These calculated values have been blurred a little, so none is exact

cubic diamond (C), As at a site normally held by C as a nearest neighbour of the N-on-C substitution | approximate HSE06 | binding energy (positive if they attract) (between neutral defects) 2.68 eV
beta-Ga2O3, Cl_O substitution next to a Li atom occupying a Ga site | approximate HSE06 | energy gain upon Cl_O(+1) + Li_Ga(-2) → Cl_O–Li_Ga(-1) 2.23 eV
α-quartz SiO2, carbon at an oxygen site paired with a fluorine atom at an interstitial site | approximate HSE06 (remark: C_O–F_i can rearrange into a lower defect; F_i can rearrange into a lower defect) | charge-neutral pair binding energy 4.93 eV
bulk 2H-MoS2, complex of W in place of one Mo atom and a vacant Mo site | approximate HSE06 | complex binding energy with E_F at mid-gap 0.2 eV